At the ML-r2SCAN level, RuGaAl in Fdd2 shows a mean electron effective mass of 1.10 electron masses.

At the ML-r2SCAN+U level, Y3ScO6 in Ibca shows a mean electron effective mass of 0.72 electron masses.

According to ML-r2SCAN, HoAgSe₂ in P2₁2₁2₁ has a mean electron effective mass of 0.83 electron masses.

At the ML-r2SCAN level, Mg₇Bi₂O₁₀ in P6₃/mmc shows a mean electron effective mass of 0.64 electron masses.

At the ML-r2SCAN+rVV10 level, K₂InI₃ in Immm shows a mean electron effective mass of 0.50 electron masses.

At the ML-r2SCAN+rVV10 level, Ba₃Sn₄P₆ in P2₁/m shows a mean electron effective mass of 0.46 electron masses.

At the ML-r2SCAN+rVV10 level, TeSe₂Cl₁₂ in Fdd2 shows a mean electron effective mass of 4.1 electron masses.

According to ML-r2SCAN+rVV10, Na₂InAlSe₄ in P3₂21 has a mean electron effective mass of 0.29 electron masses.